Estimated by a model fitted to DFT

surrogate HSE06 predicts that a complex of Mg at a Ge site and a H_i interstitial in rutile GeO2 [P42/mnm] has a binding energy (positive if they attract) (between neutral defects) of 3.94 eV. ML-predicted HSE06 predicts that the 1NN complex of a single Zr atom replacing In with Si at a site normally held by In in zinc-blende InP has a binding energy (positive if they attract) (between neutral defects) of -0.28 eV. ML-predicted HSE06 predicts that Re at a Si site beside In replacing a Si atom in β-Si3N4 has a fixed-charge binding energy for In_Si(-1) + Re_Si(-1) → In_Si–Re_Si(-2) of -0.35 eV. ML-predicted r2SCAN gives the Ag_Al–V_Al complex in charge state -5 in AlAs [F-43m] (zinc-blende) a rate-limiting migration barrier of 1.82 eV. surrogate HSE06 predicts that the nearest-neighbour pair of an extra Li atom between lattice sites and an interstitial N atom in 4H-SiC [P63mc] has an energy lowering upon pairing, Li_i(+1) + N_i(+1) → Li_i–N_i(+2) of 0.34 eV. ML-HSE06 gives an extra Li atom between lattice sites paired with Y occupying one Hf site at nearest-neighbour distance in monoclinic HfO2 a binding energy (positive if they attract) (Y_Hf(-1) + Li_i(+1) → Y_Hf–Li_i(0)) of 0.32 eV. ML-predicted HSE06 predicts that a nearest-neighbor pair of a Cu interstitial and a Si_Ga substitution in zinc-blende GaP has a pair binding energy (Si_Ga(+1) + Cu_i(+1) → Si_Ga–Cu_i(+2)) of -0.29 eV. estimated HSE06 predicts that a vacancy on the Si site beside a Ga_Hf substitution in hafnon, HfSiO4 has a charge-conserving binding energy for Ga_Hf(-1) + v_Si(-4) → Ga_Hf–v_Si(-5) of -1 eV. ML-estimated HSE06 predicts that a cadmium atom occupying a hafnium site paired with a rhenium atom occupying a hafnium site in HfZrO4 [Pc] (an ordered alloy) (remark: shallow levels aren't counted) has a ε(-2/-3) referenced to the valence band edge of 4.85 eV. estimated r2SCAN gives Ti(i) carrying total charge +3 in ZrO2 (monoclinic) a migration barrier of 2.41 eV. ML-HSE06 gives the Cu_La-W_Al complex in rhombohedral LaAlO3 [R-3c] (remark: shallow levels aren't counted) an energy of the 0/-1 transition below the conduction band bottom of 1.55 eV. ML-HSE06 predicts that the Ag_In-Y_Ga pair in InGaZnO4 [P2/m] (an ordered alloy) has a binding energy with the Fermi level at mid-gap of 0.14 eV. ML-predicted HSE06 predicts that cadmium at an aluminum site paired with an extra, interstitial nitrogen atom in w-AlN has a binding energy of the neutral pair of 2.21 eV. surrogate r2SCAN gives In atom at an interstitial site, q = +3 in Y3Al5O12 (garnet) a rate-limiting migration barrier of 1.08 eV. ML-predicted HSE06 predicts that migration of interstitial Cu in CaF2 [Fm-3m] (fluorite-type, charge 0) has a migration energy of 1.08 eV. ML-estimated HSE06 predicts that the first-neighbour pair formed by Li at an interstitial site and a single C atom replacing Si in α-quartz SiO2 has a binding energy at E_F = mid-gap of 0.23 eV. surrogate r2SCAN predicts that the Ni interstitial carrying total charge +2 in zinc-blende BAs has a migration barrier of 1.68 eV. estimated HSE06 predicts that substitutional C on the La site and the V_O defect on neighbouring sites in hexagonal La2O3 has a binding energy (positive if they attract) (between neutral defects) of 1.9 eV. ML-HSE06 predicts that the F interstitial in charge state +1 in germanium has a migration energy of 1.52 eV. estimated HSE06 gives a complex of Ba replacing a Mg atom and a V_O vacancy in MgO [Fm-3m] (remark: shallow levels aren't counted) a +2/+1 level relative to the VBM of 2.93 eV. ML-estimated r2SCAN gives the As_Ru–V_Ru complex in hcp Ru an energy barrier for diffusion (excluding formation) of 1.97 eV. surrogate HSE06 predicts that a complex of silver substituting for copper and substitutional zinc on the copper sublattice in Cu2O [Pn-3m] has a binding energy (positive if they attract) (Fermi level at mid-gap) of 0.18 eV. surrogate HSE06 predicts that an interstitial Cu atom next to interstitial Ga in monoclinic Ga2O3 (remark: shallow levels aren't counted) has a transition level above valence band (+5/+4) of 1.17 eV. ML-estimated hybrid DFT (HSE06) gives a Ga dopant on an In site neighboring interstitial vanadium in bixbyite In2O3 [Ia-3] (remark: shallow levels aren't counted) a double donor level (+/2+) below E_c of 0.24 eV.